Estimates for ideal, clean interfaces

Crystal  Functional  Remark  W_sep [J m-2]
PbTi3O7(101)/CaF2(111)  ML-r²SCAN+rVV10  -  0.75
Zr2Si(101)/hexagonal GaN(10-10)  ML-r²SCAN+rVV10  this method failed a lab check: work of separation  2.74
LiPb(10-11)/LuIr2(100)  ML-r²SCAN+rVV10  -  2.52
LaSb(100)/BaHBr(001)  ML-r²SCAN+rVV10  this method failed a lab check: work of separation  0.7
SrF2(110)/K3P(10-10)  ML-r²SCAN+rVV10  -  0.34
BaO(100)/Er2O2Se(0001)  ML-r²SCAN+rVV10  -  0.56
Bi(01-15)/body-centered cubic W(111)  ML-r²SCAN+rVV10  -  2.67
P6/mmm ZrB2(10-11) on Im-3m W(111)  ML-r²SCAN+rVV10  -  4
Tm(10-11)/SrF2(111)  ML-r²SCAN+rVV10  this method failed a lab check: work of separation  1.02
Cu2SnS3(010)/Ga2Se3(010)  ML-r²SCAN+rVV10  -  1.15
MgCu2(111)/Pd4S(100)  ML-r²SCAN+rVV10  -  3.63
FePt(101)/CaF2(110)  ML-r²SCAN+rVV10  this method failed a lab check: work of separation  0.64
BaPd(010)/rhombohedral CuAlO2(01-12)  ML-r²SCAN+rVV10  this method failed a lab check: work of separation  0.77
HfMo2(110)/Mo2GaC(0001)  ML-r²SCAN+rVV10  -  5.13
Ba2NF(01-12)/MgBr2(0001)  ML-r²SCAN+rVV10  -  0.28
SrSn(001)/OsP2(001)  ML-r²SCAN+rVV10  this method failed a lab check: work of separation  1.84
tetragonal PbTiO3(100)/NbFeSb(110)  ML-r²SCAN+rVV10  -  1.74
Nb(110)/Ti3AlC(100)  ML-r²SCAN+rVV10  -  3.99
Zr(0001) bonded to BeO(11−20)  ML-r²SCAN+rVV10  this method failed a lab check: a work of adhesion's change between two substrates  1.32
CuZn(110) bonded to B-terminated W2B(001)  ML-r²SCAN+rVV10  this method has passed no lab check, and failed one on pairs that react  2.99
Cu(001) bonded to RhSi(001)  ML-r²SCAN+rVV10  this method has passed no lab check, and failed one on pairs that react  2.86
Pnma IrGe(001) on Pna21 ZnGeN2(010)  ML-r²SCAN+rVV10  this method failed a lab check: work of separation  2.36
CoAl(110) on Ti5Si3(10−10) (Mn5Si3 structure)  ML-r²SCAN+rVV10  this method has passed no lab check, and failed one on pairs that react  4.09
Ni2B(101)/BiInO3(110)  ML-r²SCAN+rVV10  this method failed a lab check: work of separation  1.27
ThCl4(001)/FeSi(100)  ML-r²SCAN+rVV10  -  0.77
SrO(100)/K2S(111)  ML-r²SCAN+rVV10  -  0.28
MoSi2(101)/PrHg(110)  ML-r²SCAN+rVV10  -  2.57
Ag2BaSnSe4(001)/GdNbO4(010)  ML-r²SCAN+rVV10  -  0.51
CuTe(001)/Zr2Si(101)  ML-r²SCAN+rVV10  -  1.48
CaIr2P2(0001)/LuPO4(100)  ML-r²SCAN+rVV10  -  1
Tc(10-10)/VRh3(100)  ML-r²SCAN+rVV10  -  5.57
Cu(110)/TmIn3(111)  ML-r²SCAN+rVV10  -  2.46